Compound	Space group	Functional	Shear modulus G [GPa]
Sr2Ag4ZnSi3	P-4m2, No. 115	ML-DFT (r2SCAN)	30.9
BaVOF4	Fdd2, No. 43	ML-r²SCAN+U	24.7
La2BiIn	P4/mmm, No. 123	ML-DFT (r2SCAN)	23.5
HfBiSb4	C2/m	ML-DFT (r2SCAN)	23.0
Y3In4FeCoMo5	P4/mmm	ML-DFT (r2SCAN)	52
MgZr2Zn6	P6/mmm	ML-DFT (r2SCAN)	64
Nb6TiIn	Pm-3	ML-DFT (r2SCAN)	49
calcium titanium sulfide	Pnma, No. 62	ML-DFT (r2SCAN)	43.2